ML-r2SCAN+rVV10 gives Ag(001) on YSi(010) (CrB structure) (remark: this method failed a lab check) a work of adhesion W_ad (at most 2γ_metal) of 1.86 J m-2. ML-r2SCAN+rVV10 predicts that Ir(001) on top of LaB6(111) (remark: this method failed a lab check) has a work of adhesion W_ad (at most 2γ_metal) of 3.62 J m-2. ML-r2SCAN+rVV10 predicts that Cu(111) on top of Al-terminated AlB2(0001) (remark: this method failed a lab check) has a work of adhesion W_ad (at most 2γ_metal) of 3.07 J m-2. ML-r2SCAN+rVV10 predicts that NiAl(110) on top of CaWO4(001) (remark: this method failed a lab check) has a work of adhesion W_ad (at most 2γ_metal) of 0.54 J m-2. ML-r2SCAN+rVV10 predicts that Os(0001) on NbSi2(0001) (C40 structure) (remark: this method failed a lab check) has a work of adhesion W_ad (at most 2γ_metal) of 5.2 J m-2. ML-r2SCAN+rVV10 predicts that Al3Sc(111) on top of LaAlO3(10−14) (remark: this method failed a lab check) has a work of adhesion W_ad (at most 2γ_metal) of 1.26 J m-2. ML-r2SCAN+rVV10 gives Al(111) on top of Mo2C(101) (remark: this method failed a lab check) a work of adhesion W_ad (at most 2γ_metal) of 2.02 J m-2. ML-r2SCAN+rVV10 predicts that Sr(111) on top of LiYF4(112) (remark: this method failed a lab check) has a work of adhesion W_ad (at most 2γ_metal) of 0.52 J m-2. ML-r2SCAN+rVV10 gives Hf(0001) on top of AlN(11−20) (remark: this method failed a lab check) a work of adhesion W_ad (at most 2γ_metal) of 2.74 J m-2. ML-r2SCAN+rVV10 predicts that Ca(111) on top of MoN(10−11) (remark: this method failed a lab check) has a work of adhesion W_ad (at most 2γ_metal) of 1.11 J m-2. ML-r2SCAN+rVV10 predicts that CuAu(101) on top of Hf-terminated SrHfO3(010) (remark: this method failed a lab check) has a work of adhesion W_ad (at most 2γ_metal) of 1.15 J m-2. ML-r2SCAN+rVV10 predicts that Ag(001) on top of Al-terminated LiAlO2(101) (remark: this method failed a lab check) has a work of adhesion W_ad (at most 2γ_metal) of 0.93 J m-2. ML-r2SCAN+rVV10 predicts that Pt(001) on top of La-terminated La2SiO5(010) (remark: this method failed a lab check) has a work of adhesion W_ad (at most 2γ_metal) of 1.20 J m-2. ML-r2SCAN+rVV10 gives Ir(111) on top of NiSi(111) (remark: this method failed a lab check) a work of adhesion W_ad (at most 2γ_metal) of 4.20 J m-2. ML-r2SCAN+rVV10 gives TiN(001) on MoN(10−11) (δ-MoN structure) (remark: this method failed a lab check) a work of adhesion W_ad (at most 2γ_metal) of 2.88 J m-2. ML-r2SCAN+rVV10 gives Ca(111) on CaSnO3(001) (orthorhombic perovskite structure) (remark: this method failed a lab check) a work of adhesion W_ad (at most 2γ_metal) of 1.24 J m-2. ML-r2SCAN+rVV10 predicts that Ir(111) on top of SnO2-terminated BaSnO3(001) (remark: this method failed a lab check) has a work of adhesion W_ad (at most 2γ_metal) of 1.91 J m-2. ML-r2SCAN+rVV10 predicts that Al(111) on top of corundum-type In2O3(0001) (remark: this method failed a lab check) has a work of adhesion W_ad (at most 2γ_metal) of 1.53 J m-2. ML-r2SCAN+rVV10 gives Cu(111) on top of RuB2(110) (remark: this method failed a lab check) a work of adhesion W_ad (at most 2γ_metal) of 3.62 J m-2. ML-r2SCAN+rVV10 gives K(110) on top of MoO2(100) (remark: this method failed a lab check) a work of adhesion W_ad (at most 2γ_metal) of 0.309 J m-2. ML-r2SCAN+rVV10 gives Cd(0001) on top of CoSi(001) (remark: this method failed a lab check) a work of adhesion W_ad (at most 2γ_metal) of 0.91 J m-2. ML-r2SCAN+rVV10 predicts that CoAl(110) on top of LiTaO3(10−10) (remark: this method failed a lab check) has a work of adhesion W_ad (at most 2γ_metal) of 1.21 J m-2. ML-r2SCAN+rVV10 predicts that Pb(111) on top of Cu2O(111) (remark: this method failed a lab check) has a work of adhesion W_ad (at most 2γ_metal) of 0.88 J m-2. ML-r2SCAN+rVV10 predicts that Ru(0001) on top of OsB2(210) (remark: this method failed a lab check) has a work of adhesion W_ad (at most 2γ_metal) of 4.24 J m-2.